Estimates only: a machine-learned model predicted what each named method would give, and no value below is a calculation or measurement. Some random noise has been added.

The relaxed film-substrate work of separation for an overlayer of In(101) on rutile-type MgF2(110) with a sheet density of 7.1e14 B atoms per cm² at the buried interface (remark: this method failed a lab check: a work of adhesion's change between two substrates), according to surrogate r2SCAN+rVV10, is about 0.5 J/m2.
Note that the surrogate r2SCAN energy of segregation (dopant at the optimal interface site minus dopant in the semiconductor) for the F_i defect sitting between the YIn3 film and the Ge(111) surface (remark: an idealized interface) is -2.5 eV.
Modelling CuAu(101) on TiSi2(010) (C49 structure) with 5.6e14 O atoms per square centimetre trapped beneath the film (remark: not checked against measurements) with surrogate r2SCAN, one finds that the work of separation (relaxed, with the impurity staying on whichever surface gives the lower energy) is 1.4 J/m².
Surrogate HSE06 | a complex of Ru on the Si sublattice and interstitial F at nearest-neighbour separation in silicon | neutral complex binding energy | 1.0 eV
The surrogate HSE06 value of the pair binding energy for BN (F-43m) containing a single Al interstitial and a single Sn atom replacing B as nearest neighbours (remark: all defects neutral) is about 0.6 eV.
Applied to Sb(0001) on β-gallia-type Al2O3(100) with an amount of S equivalent to 1.50 ML trapped beneath the film (remark: not checked against measurements), surrogate r2SCAN gives the work of separation as 0.0 J/m2.
For Ga at a site normally held by Si at the junction of Ru and Si(110) (remark: an idealized interface), the best-site segregation energy expected from surrogate r2SCAN is -1.0 eV.
For the In-on-Y substitution and the Sb-on-O substitution side by side in bixbyite Y2O3, the surrogate HSE06 pair binding energy (neutral charge states, negative if unbound) is about 0.21 eV.
Based on surrogate HSE06, the binding energy for SiC (F-43m) with Mg substituting for Si sitting right next to the Pd_i defect (remark: all defects neutral) is estimated at 2.8 eV.
Estimated relaxed film-substrate work of separation for rutile-type IrO2(101) coated with Pd(111), with 4.1e14 atoms/cm² of H at the boundary (remark: this method has passed no lab check, and failed one on pairs that react) (surrogate r2SCAN+rVV10): 1.8 J/m2.
Estimated binding energy (cost of moving the two defects far apart, all species neutral) for the first-neighbour pair formed by substitutional Ga on the Ge site and the Sr-on-Ge substitution in SiGe (F-43m) (surrogate HSE06): 0.31 eV.
